Properties predicted by machine learning for materials that may not exist:

crystal & space group & system & functional & remark & result \\
\hline
cubic BaSnO$_3$ (100) with a tetragonal CoPt (001) overlayer & - & - & ML-r2SCAN+rVV10 & this method failed a lab check & interface separation energy 2.38 J/m^2 \\
CaGa on a-Al$_2$O$_3$ & - & - & ML-r2SCAN & a learned potential made the glass; this method failed a lab check & gate electrode EWF 3.28 eV \\
Ti7Zn6SbO17 & Cmc21 & at 300 K & ML-r2SCAN+U & - & lattice thermal conductivity κ$_{pure}$ of isotopically pure material 4.8 W m⁻¹ K⁻¹ \\
Be$_3$Nb on a-HfO$_2$ & - & - & ML-r2SCAN & a learned potential made the glass & ideal work of separation with unrelaxed surfaces 3.26 J/m^2 \\
tetragonal Sr$_3$Ti$_2$O$_7$ (001)/rhombohedral NaYS$_2$ (0001) & - & - & ML-r2SCAN+rVV10 with HSE06 band edges & - & valence band step from NaYS$_2$ to Sr$_3$Ti$_2$O$_7$ -0.12 eV \\
a-Se$_{37}$Ge$_{36}$As$_{27}$ & - & - & ML-r2SCAN+rVV10 & a learned potential made the glass & formation energy E$_f$ -0.05 eV per atom \\
BaZrO3/La0.5Bi0.5InO3 on LaScO3(001) & - & - & an ML model of a dielectric-dependent hybrid + SOC & this method failed a lab check & valence band step from La$_{0.5}$Bi$_{0.5}$InO$_3$ to BaZrO$_3$ -1.10 eV \\
YGaSe$_3$ & Ama2 & - & ML-r2SCAN and r2SCAN+rVV10 & - & optical dielectric constant 5.94 \\
ordered Ga$_{0.875}$Al$_{0.125}$Sb & F$\bar{4}$3m & antimony-on-aluminum antisite defect & ML-r2SCAN+rVV10 with HSE06 band edges & further charges may be stable & ε(0/+1) − E$_v$ 0.77 eV \\
amorphous As15Se68S17 & - & - & ML-r2SCAN+D3 & a learned potential made the glass & energy of formation 0.06 eV per atom \\
Al$_4$Fe$_5$Ge$_4$O$_{21}$ & C2/c & - & ML-r2SCAN+U and HSE06 & - & low-frequency dielectric constant 12.1 \\
Ta$_5$VMo$_6$ & Immm & - & ML-r2SCAN & - & ω$_p$ 7.16 eV \\
Tm$_6$Fe$_2$SiSe$_5$S$_3$ & C2/m & - & ML-r2SCAN & - & ΔE$_f$ -1.74 eV per atom \\
NiRh on a-ZrO$_2$ & - & - & ML-r2SCAN & a learned potential made the glass; this method failed a lab check & gate electrode EWF 4.60 eV \\
TiN (001) on B-ended MgB$_2$ (0001) & - & - & ML-r2SCAN+rVV10 & this method failed a lab check & work of interfacial separation per unit area 2.97 J/m^2 \\
amorphous Mo46B41Nb13 & - & - & ML-r2SCAN & a learned potential made the glass; the modulus is about 15% above a fully relaxed glass's & elastic modulus 261 GPa \\
PtSi on a H-terminated diamond (001) substrate & - & - & ML-r2SCAN with HSE06 band edges & this method failed a lab check & n-SBH 4.90 eV \\
SrLa$_4$Zn$_5$ & P4/mmm & - & ML-r2SCAN & - & ω$_p$ 3.47 eV \\
a-Pr$_{0.8}$B$_{0.2}$O$_{1.5}$/Ge interface & - & - & ML-r2SCAN with hybrid band edges & a learned potential made the glass; this method failed a lab check; 4f levels left out & conduction band offset (Pr$_{0.8}$B$_{0.2}$O$_{1.5}$ relative to Ge) 2.87 eV \\
GaSb/In$_{0.4375}$Al$_{0.125}$Ga$_{0.4375}$As, strained to InP (001) & - & - & ML-HSE06 + SOC & this method failed a lab check & valence band step from In$_{0.4375}$Al$_{0.125}$Ga$_{0.4375}$As to GaSb 0.89 eV \\
Nb & - & Sb at infinite dilution & ML-r2SCAN & - & dissolution energy from the elemental solute -1.06 eV \\
La$_5$O$_2$NSe$_4$ & C2/m & fluorine dopant on a selenium site & ML-HSE06 & further charges may be stable & ε(0/+1) − E$_v$ 2.26 eV \\
a-Ta$_2$O$_5$-TiO$_2$-Bi$_2$O$_3$ (molar ratio 39.1:43.8:17.2) & - & - & ML-r2SCAN+rVV10 & a learned potential made the glass & elastic modulus 86 GPa \\
FeIn$_3$O$_6$ & C2/m & - & ML-r2SCAN+U and HSE06 & - & optical dielectric constant 4.31 \\
BBiV2O8 & Fdd2 & - & ML-r2SCAN & without LO-TO splitting & maximum zone-center phonon frequency (no LO-TO splitting) 1152 cm^-1 \\
Nb$_{11}$V$_3$N$_{16}$ & P$\bar{3}$1m & - & ML-PBEsol + SOC & - & room-temperature resistivity 102 μΩ-cm \\
Ni3ZnO4 & C2/m & - & ML-evGW0 & - & predicted E$_g$ 3.51 eV \\
Y$_2$MnBBi(0 0 1) & Cmmm & - & an ML model of the study of adsorption in HSE06 (starting from r2SCAN's structures) & - & E$_{ads}$(H) from HSE06 -0.97 eV \\
K$_{14}$Mg$_{10}$Sn$_7$H$_{12}$Rh$_2$ & Pmc2$_1$ & $\mathrm{K_{i}}$ migration, path: the easiest & ML-r2SCAN+rVV10 on a learned potential's paths & - & migration energy ΔE$_m$ 0.35 eV \\
MgPdCuZn & P2$_1$/c & - & ML-r2SCAN & - & ω$_p$ 7.39 eV \\
TiN & Fm-3m & - & ML-PBEsol & - & room-temperature resistivity 13.4 μΩ-cm \\
MgAs$_2$O$_6$ & Pm$\bar{3}$ & - & ML-HSE06 & - & ΔE$_f$ -1.51 eV per atom \\